Surrogate-model predictions

compound; space group; system; method; remark; result
3C-silicon carbide; -; pair made of Cl substituting for C and Ga substituting for C (Cl_{C}–Ga_{C}); ML-estimated DFT-HSE06; shallow levels aren't counted; transition level below conduction band (+3/+2) 2.16 eV
theta-alumina; -; pair made of As substituting for Al and Ba substituting for Al (As_{Al}–Ba_{Al}); surrogate DFT-HSE06; -; binding energy (positive if they attract) (Fermi level at the valence band's top) -0.23 eV
HfO2 (hafnium oxide); Pca21; pair made of S substituting for O and Sc substituting for Hf (S_{O}–Sc_{Hf}); ML-predicted DFT-HSE06; shallow levels aren't counted; transition level above valence band (-1/-2) 5.97 eV
diamond cubic Si; Fd-3m; Ag on Si's site next to interstitial Fe; ML-estimated DFT-HSE06; -; binding energy (positive if they attract) (Fermi level at mid-gap) 0.91 eV